Approximate values: calculated results with some random noise added.

The E(solute at interface) − E(solute in bulk Si0.75Ge0.25) that approximate r2SCAN meta-GGA assigns to N substituting for Ge or Si at the Si/Si0.75Ge0.25(001) interface (0.83×10¹⁴ cm⁻²) (remark: another sort of site lies lower; the alloy is an ordered stand-in; a nearly equal site gives another shift) is 0.02 eV.
With approximate HSE06 hybrid DFT, the (-/2-) double acceptor level below the conduction band for a nearest-neighbor Zn_Ga–Mg_Ga pair in monoclinic gallium oxide is 2.34 eV.
For the conduction-band edge of HfSe3 above that of BiOBr of HfSe3/BiOBr bilayer, approximate r2SCAN+rVV10 with HSE06 band edges yields 0.6 eV.
Next is Bi2Te2Se/HfNBr bilayer (remark: this method failed a lab check: barrier for holes), where approximate r2SCAN+rVV10 with HSE06 band edges puts the valence-band edge of HfNBr above that of Bi2Te2Se at -1.26 eV.
At the approximate HSE06 hybrid DFT level, the E(solute at interface) − E(solute in bulk Si0.75Ge0.25) for Be substituting for Ge or Si at the Si0.75Ge0.25/Si(001) heterointerface (1.69×10¹⁴ cm⁻²) (remark: the alloy is an ordered stand-in) is about 0.1 eV.
In the case of AlZr on a-Al2O3 (remark: a learned potential made the glass), the unrelaxed W_sep from approximate r2SCAN meta-GGA is about 2.0 J/m^2.
Going by approximate HSE06 hybrid DFT, the pair binding energy (EF at the CBM, positive means attraction) for a nearest-neighbor Li_i–Li_Zn pair in ZnO (zinc oxide) (remark: Li_Zn probably holds its hole too weakly here) should be about 0.50 eV.
The approximate HSE06 hybrid DFT result for the (2+/0) transition level below the conduction band of a nearest-neighbor V_Al–Mg_Al pair in AlN (aluminum nitride) (remark: Mg_Al–v_Al(+2) can rearrange into a lower defect; the host may rearrange around Mg_Al–v_Al(+2); Mg_Al–v_Al can rearrange into a lower defect) is about 4.63 eV.
Property: E_mig for 3D diffusion; system: S migration by the vacancy mechanism in HfSiO4 (I41/amd, zircon-type, on O's site, paired with a vacancy of O, charge 0) (remark: At the highest saddle the closed shell isn't the lowest electronic state); approximate r2SCAN meta-GGA value: 4.10 eV.
Note on diffusion of interstitial sulfur in ZrSiO4 (zirconium silicate) (I41/amd, no. 141, zircon-type, q=-2) (remark: In r2SCAN a form with the displaced host atom further from the guest, or the host further rearranged, lies up to 0.7 eV below the lowest compact form): migration barrier along [0 0 1] with approximate HSE06 hybrid DFT is 0.02 eV.
Approximate HSE06 hybrid DFT puts the (2+/+) double donor level below the conduction band for a nearest-neighbor Si_Y–N_O pair in cubic yttrium oxide at 3.92 eV.
For a system consisting of In on Ga's site next to N on O's site in β-Ga2O3 (C2/m), the approximate r2SCAN meta-GGA pair binding energy (In_Ga^× + N_O^• ⇌ (In_Ga–N_O)^•, positive means attraction) is -0.43 eV.
The approximate HSE06 hybrid DFT result for the metastable (3-/4-) transition level above the valence band of a nearest-neighbor C_Si–C_Si pair in β-silicon nitride (remark: C_Si–C_Si(-4) may not be converged) is 3.72 eV.
With the approximate HSE06 hybrid DFT functional, the E_mig for 3D diffusion for diffusion of interstitial germanium in ZnS (zinc sulfide) (F-43m, no. 216, zinc-blende, q=+2) (remark: The lowest form's or the saddle's largest moves, in the smaller cell and then in HSE06, add up to over 0.8 Å, so HSE06's value is less sure) works out to about 0.01 eV.
The approximate r2SCAN meta-GGA number for the free energy of grain boundary segregation of Ga in the Ti matrix (T = 750 K) is about -0.12 eV.
Turning to Sb_As at the In0.5Al0.5As/In0.5Ga0.5As(001) interface (0.72×10¹⁴ cm⁻²), the approximate r2SCAN meta-GGA E(solute at interface) − E(solute in bulk In0.5Ga0.5As) amounts to about 0.02 eV.
For Hg in Pt at 500 K, the approximate r2SCAN meta-GGA segregation energy at the most favorable site is -0.6 eV.
The table lists the approximate HSE06 hybrid DFT pair binding energy (neutral pair from neutral constituents, positive means attraction) for a nearest-neighbor V_O–Ga_In pair in bixbyite indium oxide as about 0.25 eV.
